In place of calculations or measurements, all entries below give a machine-learned model's estimate of what the named method would yield. Some random noise has been added.

What does estimated hybrid DFT (HSE06) give for the binding energy (positive if they attract) (between neutral defects) of a sulfur–chlorine defect pair (S(i)–Cl(i)) in cubic ZnTe? 1.1 eV.
Q: What is the estimated hybrid DFT (HSE06) cluster binding energy (isolated neutral vacancy and dopants minus the neutral cluster) for a single Al4V defect in diamond-cubic Ge (Fd-3m, No. 227)? A: 1.98 eV.
We consider $\mathrm{Fe_{i}}$–$\mathrm{F_{i}}$ in hafnon (hafnium silicate), for which the estimated hybrid DFT (HSE06) binding energy (positive if they attract) (between neutral defects) is about 5.09 eV.
As for palladium at an interstitial site where WNi₄ (relaxed from COD 1523560) meets Ge(111) (remark: an idealized interface), the segregation energy (dopant energy at the best interface site minus that inside the semiconductor) with estimated DFT (r2SCAN) comes out at -1.4 eV.
The estimated DFT (r2SCAN) data give the dopant segregation energy (best interface site relative to the semiconductor interior, negative if the interface is preferred) for tantalum at an interstitial site at the Ge(001) face beneath a layer of GdSi₂ (remark: an idealized interface) as -3.5 eV.
If estimated DFT (r2SCAN) is used for a single molybdenum interstitial at an interface site in the Rh₂Ge (Co2Si type)/Ge(111) stack (remark: an idealized interface), the resulting segregation energy is -3.0 eV.
For a system consisting of aluminum on the Ge sublattice in the interfacial region of La₅Si₃ (relaxed from COD 1531377)/Ge(001) (remark: an idealized interface), the estimated DFT (r2SCAN) segregation energy is about -0.7 eV.
For the binding energy E_b for neutral defects (energy released on pairing) of Bi on O's site next to Sb on O's site in theta-Al2O3 (C2/m), estimated hybrid DFT (HSE06) yields 0.63 eV.
The segregation energy (negative when the best interface site is more stable than a site inside the semiconductor) that estimated DFT (r2SCAN) assigns to an interstitial chlorine atom where W (bcc) meets SiGe(001) (remark: an idealized interface) is -2.3 eV.
Estimated hybrid DFT (HSE06) predicts the binding energy for the As_Mo substitutional defect immediately neighbouring the platinum adatom in MoS₂ monolayer (remark: all defects neutral) to be about 2.9 eV.
Property: E$_{bind}$ for neutral defects (> 0 is attractive); system: the $\mathrm{H_{i}}$–$\mathrm{C_{O}}$ center in HfO$_{2}$ (hafnium dioxide) (Pca2$_{1}$); estimated hybrid DFT (HSE06) value: 3.4 eV.
Estimated DFT (r2SCAN) | the ruthenium interstitial at the boundary between SiGe(001) and a film of MnSi (remark: an idealized interface) | interfacial segregation energy | -2.14 eV
According to estimated hybrid DFT (HSE06), the pairing energy (positive means attraction) for neutral pair from neutral constituents for H on C's site next to Te on C's site in 4H-SiC (P63mc) equals 4.0 eV.
What does estimated hybrid DFT (HSE06) give for the binding energy (positive = bound) for neutral defects of a vacancy of Te next to Pt on Zn's site in ZnTe (F-43m)? 1.6 eV.
Estimated hybrid DFT (HSE06) puts the total binding energy (neutral cluster relative to all its separate neutral parts, positive if bound) for the vacancy-dopant cluster SZn3V in diamond cubic Si at 7.99 eV.
This section concerns W(110) deposited over 1/4 ML of fluorine on orthorhombic perovskite-structured CaZrO₃(001) (remark: this method failed a lab check: a work of adhesion's change between two substrates), whose work of separation (relaxed, with the impurity staying on whichever surface gives the lower energy) in estimated r²SCAN+rVV10 is 2.33 J m-2.
Within the estimated hybrid DFT (HSE06) approximation, the binding energy Eb for neutral pair from neutral constituents (> 0 is attractive) for interstitial vanadium paired with an As-for-Zn substitution in monoclinic indium gallium zinc oxide (P2/m, #10, atomically ordered alloy) takes the value about 1.47 eV.
With the estimated hybrid DFT (HSE06) functional, the binding energy E$_{b}$ (positive if bound) for neutral pair from neutral constituents for vanadium at an interstitial site complexed with sulfur at an interstitial site in diamond cubic silicon (Fd$\bar{3}$m) works out to about 0.8 eV.
